Estimates, from a fitted model

For each compound: ML-estimated Debye temperature [K]; ML-estimated highest phonon frequency [cm^-1]
SeGeAu = 195 213
Cr3Pd = 397 277
Pt0.15Pd2.862Au0.068Ge0.92 = 271 252
trigonal Rb4SiSb6 (space group #147) = 142 382
Ni2Mn1.55In0.45 = 321 263
Rb0.3Nb0.8Cr0.2S2 = 259 461
cubic Mg3Ni3Ge8 (space group #216) = 318 295
Li2PPd3 (space group P4332) = 240 449
Cr6Ni6C = 481 476
VSiIr = 412 421
YFe6Si6 = 642 453
La5AgSn3 = 180 155
SrMg0.3Ga1.7 = 276 244
Gd4CdCu = 178 142
YbNiP (space group Pnma) = 301 326
HfNbSnW = 274 222
Fe0.71Ga0.29 = 378 284
CeSi2Ga2 = 315 362
Fe2SiC = 587 631
LaNdSeSO = 269 425
ZrBe13 = 993 867
LuAl2Co5 = 395 365
SrSi2N2 = 555 912
Nb0.18Ti0.82Se2 = 231 314